Machine-learning estimates, not calculations

ML-HSE06 predicts that nitrogen replacing an oxygen atom next to a cobalt interstitial in monoclinic ZrO2 (remark: shallow levels aren't counted) has a distance of the +7/+6 level below the conduction band of 4.63 eV.
ML-HSE06 predicts that the nearest-neighbour configuration of one Cd atom in place of a host Ga atom and a vacancy on the As sublattice in zinc-blende GaAs (remark: shallow levels aren't counted) has a transition level below conduction band (+2/0) of 1.18 eV.
ML-predicted HSE06 predicts that a vanadium interstitial defect adjacent to B substituting for Ga in GaN (remark: shallow levels aren't counted) has a transition level below conduction band (+2/+1) of 1.24 eV.
ML-predicted HSE06 predicts that K replacing a Ca atom beside Be in place of one Ca atom in fluorite CaF2 (remark: shallow levels aren't counted) has a +2/+1 level below the conduction band minimum of 8.76 eV.
ML-HSE06 gives a nearest-neighbor pair of N at a C site and F substituting for C in diamond (remark: shallow levels aren't counted) a transition level below conduction band (0/-1) of 1.57 eV.
surrogate HSE06 gives La substituting for Hf as a nearest neighbour of O at an interstitial site in monoclinic HfO2 (remark: shallow levels aren't counted) a distance of the +1/0 level below the conduction band of 4.47 eV.
surrogate HSE06 predicts that a nearest-neighbor pair of zirconium on the tungsten site and substitutional carbon on the tungsten sublattice in 2H-WS2 (remark: shallow levels aren't counted) has a -1/-2 transition level relative to the CBM (downward) of 0.82 eV.
ML-estimated HSE06 gives Al at a Si site next to an extra, interstitial Li atom in α-quartz SiO2 (P3221) (remark: shallow levels aren't counted) a ε(+1/0) measured down from the conduction band edge of 7.47 eV.
ML-HSE06 predicts that a complex of C on the O sublattice and a single Co interstitial at nearest-neighbour separation in cubic Y2O3 (remark: shallow levels aren't counted) has a +2/+1 level below the conduction band minimum of 2.96 eV.
estimated HSE06 predicts that a nearest-neighbor pair of an extra, interstitial Na atom and Na on the Ge site in rutile GeO2 (P42/mnm) (remark: shallow levels aren't counted) has a E_C − ε(+1/0) of 3.29 eV.
ML-HSE06 gives one W atom in place of a host Si atom as a nearest neighbour of substitutional Sn on the Si site in zinc-blende SiGe (an ordered alloy) (remark: shallow levels aren't counted) an energy of the +1/0 transition below the conduction band bottom of 0.43 eV.
ML-predicted HSE06 gives a nearest-neighbor pair of N replacing an O atom and Ga at an O site in hafnon, HfSiO4 (remark: shallow levels aren't counted) a transition level below conduction band (+6/+4) of 6.98 eV.
ML-estimated HSE06 predicts that Al in place of one Zn atom paired with F substituting for Te in zinc-blende ZnTe (remark: shallow levels aren't counted) has a distance of the +2/0 level below the conduction band of 1.1 eV.
ML-predicted HSE06 gives a complex of Te replacing a N atom and a missing N atom in Si2N2O (Cmc21) (remark: shallow levels aren't counted) a charge transition level (-1/-2) below the conduction band minimum of 0.99 eV.
ML-HSE06 gives the nearest-neighbour pair of the Na interstitial and Mo at a site normally held by Al in theta-Al2O3 (C2/m) (remark: shallow levels aren't counted) a charge transition level (+1/0) below the conduction band minimum of 1.64 eV.
surrogate HSE06 predicts that scandium replacing a magnesium atom beside potassium replacing a magnesium atom in rock-salt MgO (remark: shallow levels aren't counted) has a transition level below conduction band (+1/0) of 6.12 eV.
ML-estimated HSE06 predicts that the Mn-on-Ga substitution and a single Na atom replacing Ga on neighbouring sites in beta-Ga2O3 (C2/m) (remark: shallow levels aren't counted) has a depth of the -2/-3 level below the CBM of 0.37 eV.
ML-HSE06 predicts that Sr on La's site next to Ti on La's site in rhombohedral LaAlO3 (remark: shallow levels aren't counted) has a distance of the 0/-1 level below the conduction band of 1.99 eV.
ML-estimated HSE06 gives Mn on Al's site next to O on N's site in 2H-AlN (remark: shallow levels aren't counted) a transition level below conduction band (+1/0) of 4.06 eV.